Machine-learning estimates, not calculations

- α-aluminum oxide, substitutional Fe impurity at the Al site adjacent to a substitutional Ti impurity at the Al site: ML-estimated HSE06 (remark: shallow levels aren't counted) E_CBM - E(+/0) 4.56 eV
- wurtzite AlN [P63mc], interstitial N next to interstitial Na: ML-HSE06 (remark: shallow levels aren't counted) E_CBM - E(2+/+) 4.31 eV
- hexagonal lanthana [P-3m1], substitutional Ga impurity at the La site adjacent to H at an interstitial site: surrogate HSE06 (remark: shallow levels aren't counted) E_CBM - E(-/3-) 0.75 eV
- ordered Hf0.5Zr0.5O2 [Pc], substitutional Ga impurity at the O site adjacent to a substitutional Re impurity at the Zr site, ordered mixed crystal: surrogate HSE06 (remark: shallow levels aren't counted) E_CBM - E(8+/6+) 3.81 eV
- zinc-blende ZnTe, substitutional F impurity at the Te site adjacent to a substitutional P impurity at the Te site: ML-estimated HSE06 (remark: shallow levels aren't counted) E_CBM - E(0/2-) 0.43 eV
- monoclinic ZrO2 [P21/c], Hf on Zr's site next to Sn on Zr's site: ML-predicted HSE06 (remark: shallow levels aren't counted) E_CBM - E(0/2-) 1.03 eV
- h-BN [P63/mmc], C on N's site next to interstitial vanadium (V, which isn't a vacancy): surrogate HSE06 (remark: shallow levels aren't counted) E_CBM - E(+/0) 2.05 eV
- 2H-tungsten diselenide, substitutional Cl impurity at the Se site adjacent to a substitutional In impurity at the W site: ML-estimated HSE06 (remark: shallow levels aren't counted) E_CBM - E(0/-) 1.29 eV
- diamond cubic silicon [Fd-3m], substitutional Ag impurity adjacent to a substitutional Te impurity: ML-HSE06 (remark: shallow levels aren't counted) E_CBM - E(2+/+) 1.11 eV
- wurtzite GaN [P63mc], C on N's site next to W on Ga's site: surrogate HSE06 (remark: shallow levels aren't counted) E_CBM - E(2+/+) 1.3 eV
- alpha-quartz silicon dioxide, substitutional N impurity at the O site adjacent to a substitutional P impurity at the O site: ML-predicted HSE06 (remark: shallow levels aren't counted) E_CBM - E(4+/3+) 7.77 eV
- IGZO [P2/m], substitutional B impurity at the In site adjacent to a substitutional Li impurity at the Ga site, ordered mixed crystal: ML-predicted HSE06 (remark: shallow levels aren't counted) E_CBM - E(2+/+) 2.84 eV
- zinc-blende ZnS, substitutional F impurity at the S site adjacent to Ni at an interstitial site: ML-predicted HSE06 (remark: shallow levels aren't counted) E_CBM - E(+/-) 0.76 eV
- rutile stannic oxide [P4_2/mnm], substitutional Be impurity at the Sn site adjacent to a substitutional C impurity at the Sn site: ML-estimated HSE06 (remark: shallow levels aren't counted) E_CBM - E(+/0) 2.05 eV
- ZrSiO4 [I41/amd], Hf on Zr's site next to a vacancy of Si: estimated HSE06 (remark: shallow levels aren't counted) E_CBM - E(0/-) 4.34 eV
- β-gallium(III) oxide, substitutional Y impurity at the Ga site adjacent to Cr at an interstitial site: estimated HSE06 (remark: shallow levels aren't counted) E_CBM - E(3+/2+) 2.85 eV